Estimated by a model fitted to DFT

At the estimated r2SCAN+rVV10 level, MoSe$_{2}$(0001) with a VNi$_{3}$(101) overlayer (remark: this method failed a lab check: work of separation) shows a work per unit area to separate the interface into two free surfaces of 1.7 J/m^2.

According to estimated r2SCAN+rVV10, FePd(101) with a Ta$_{2}$B(101) overlayer has a work per unit area to separate the interface into two free surfaces of 4.1 J/m^2.

According to estimated r2SCAN+rVV10, SiO$_{2}$(0001) (quartz structure) with a Fe(110) overlayer (remark: this method failed a lab check: a work of adhesion's change between two substrates) has a reversible work per unit area to separate the interface into two free surfaces of 0.4 J/m^2.

At the estimated r2SCAN+rVV10 level, Cmcm ScGe2(010) on I4/mcm W2B(211) shows a work per unit area to separate the interface into two free surfaces of 3.7 J/m^2.

According to estimated r2SCAN+rVV10, Fm-3m Pt(100) on P63/mcm Zr5Al3C(0001) has a work per unit area to separate the interface into two free surfaces of 5.6 J/m^2.

According to estimated r2SCAN+rVV10, Ta$_{2}$Te$_{3}$(20$\bar{1}$) with a TaSe$_{3}$(10$\bar{2}$) overlayer has a work per unit area to separate the interface into two free surfaces of 0.3 J/m^2.

At the estimated r2SCAN+rVV10 level, GeF$_{2}$(011) with a bcc W(110) overlayer (remark: this method failed a lab check: work of separation) shows a work per unit area to separate the interface into two free surfaces of 1.2 J/m^2.

At the estimated r2SCAN+rVV10 level, K(110) on MoN(10−10) (δ-MoN structure) (remark: this method has passed no lab check, and failed one on pairs that react) shows a reversible work per unit area to separate the interface into two free surfaces of 1 J/m^2.

At the estimated r2SCAN+rVV10 level, BaSnO$_{3}$(100) with a SrN$_{6}$(001) overlayer shows a work per unit area to separate the interface into two free surfaces of 0.6 J/m^2.

According to estimated r2SCAN+rVV10, YI$_{3}$(0001) with a MgPSe$_{3}$(0001) overlayer has a work per unit area to separate the interface into two free surfaces of 0.2 J/m^2.

At the estimated r2SCAN+rVV10 level, P63/mcm Zr5Al3C(10-10) on Pmmn RuB2(110) shows a work per unit area to separate the interface into two free surfaces of 3.8 J/m^2.

At the estimated r2SCAN+rVV10 level, BaSe$_{3}$(100) with a Nb(110) overlayer (remark: this method failed a lab check: work of separation) shows a work per unit area to separate the interface into two free surfaces of 3.5 J/m^2.